Surrogate-model predictions

Within ML-predicted HSE, the Nb_{Hf}-Li_{i} associate in monoclinic hafnium(IV) oxide [P21/c, no. 14] (remark: shallow levels aren't counted) is found to have a trap level Et − Ev (-/0) of 5.6 eV.